crystal & space group & case & method & result \\
\hline
LiPa3O8 & P312 & T = 300 K & ML-r2SCAN & lattice thermal conductivity without isotope scattering 3.4 W/mK \\
NaCoO2 & Fd-3m & temperature: 300 & ML-r2SCAN & directionally averaged lattice thermal conductivity κl at 300 K for a monoisotopic composition (Peierls–Boltzmann equation, r2SCAN) 28.4 W/mK \\
Bi2Te4O11 & C2/c & - & ML-r2SCAN & directionally averaged lattice thermal conductivity κl at 300 K for a monoisotopic composition (Peierls–Boltzmann equation, r2SCAN) 1.11 W/mK \\
Tl2Ag6OsPb3O11 & C2 & - & ML-r2SCAN & directionally averaged lattice thermal conductivity κl at 300 K for a monoisotopic composition (Peierls–Boltzmann equation, r2SCAN) 0.81 W/mK \\
Hf5Zr3Te3Se13 & P-1 & at 300 K & ML-r²SCAN+rVV10 & lattice thermal conductivity without isotope scattering 4.0 W/mK \\
BaSrBiSbO6 & P-1 & - & ML-r2SCAN & directionally averaged lattice thermal conductivity κl at 300 K for a monoisotopic composition (Peierls–Boltzmann equation, r2SCAN) 1.70 W/mK \\
KMgH3 & P6_3/mmc & temperature: 300 & ML-r2SCAN & directionally averaged lattice thermal conductivity κl at 300 K for a monoisotopic composition (Peierls–Boltzmann equation, r2SCAN) 9.3 W/mK \\
ScSeCl & Pnma & - & ML-r²SCAN+rVV10 & directionally averaged lattice thermal conductivity κl at 300 K for a monoisotopic composition (Peierls–Boltzmann equation, r2SCAN) 4.4 W/mK \\
Na2NbAsO6 & Ima2 & temperature: 300 & ML-r2SCAN & directionally averaged lattice thermal conductivity κl at 300 K for a monoisotopic composition (Peierls–Boltzmann equation, r2SCAN) 2.51 W/mK \\
CaPbAlTaO6 & R3 & - & ML-r2SCAN & directionally averaged lattice thermal conductivity κl at 300 K for a monoisotopic composition (Peierls–Boltzmann equation, r2SCAN) 2.97 W/mK \\
BiSbO4 & P2/c & - & ML-r2SCAN & directionally averaged lattice thermal conductivity κl at 300 K for a monoisotopic composition (Peierls–Boltzmann equation, r2SCAN) 5.2 W/mK \\
Cu2InBSe2S2 & P-3m1 & T = 300 K & ML-r2SCAN & lattice thermal conductivity without isotope scattering 2.76 W/mK \\
Rb2Mg2Te3 & Pnma & temperature: 300 & ML-r²SCAN+rVV10 & directionally averaged lattice thermal conductivity κl at 300 K for a monoisotopic composition (Peierls–Boltzmann equation, r2SCAN) 0.58 W/mK \\
RhSbTe & P213 & at 300 K & ML-r2SCAN & lattice thermal conductivity without isotope scattering 16.3 W/mK \\
H33C25S2NO12 & P-1 & at 300 K & ML-r2SCAN & lattice thermal conductivity without isotope scattering 1.22 W/mK \\
PdGa2O5 & I41/a & at 300 K & ML-r2SCAN & lattice thermal conductivity without isotope scattering 9.1 W/mK \\
Cs2CdGeTe4 & Fddd & temperature: 300 & ML-r²SCAN+rVV10 & directionally averaged lattice thermal conductivity κl at 300 K for a monoisotopic composition (Peierls–Boltzmann equation, r2SCAN) 0.311 W/mK \\
Cs3Mg3Ag4SbTe8 & Pc & - & ML-r2SCAN & directionally averaged lattice thermal conductivity κl at 300 K for a monoisotopic composition (Peierls–Boltzmann equation, r2SCAN) 0.257 W/mK \\
BaNaMn3As3 & P4/nmm & T = 300 K & ML-r2SCAN & lattice thermal conductivity without isotope scattering 3.5 W/mK \\
Na3Fe(PO4)2 & C2/c & T = 300 K & ML-r²SCAN+U & lattice thermal conductivity without isotope scattering 1.58 W/mK \\
Rb2Se2O7 & P-1 & T = 300 K & ML-r2SCAN & lattice thermal conductivity without isotope scattering 0.58 W/mK \\
TiGe3O8 & Cmmm & temperature: 300 & ML-r2SCAN & directionally averaged lattice thermal conductivity κl at 300 K for a monoisotopic composition (Peierls–Boltzmann equation, r2SCAN) 26.2 W/mK \\
ZrTi2O6 & Pmmm & - & ML-r2SCAN & directionally averaged lattice thermal conductivity κl at 300 K for a monoisotopic composition (Peierls–Boltzmann equation, r2SCAN) 4.1 W/mK \\
Sr2SiO4 & P2_1/m & T = 300 K & ML-r2SCAN & lattice thermal conductivity without isotope scattering 2.30 W/mK \\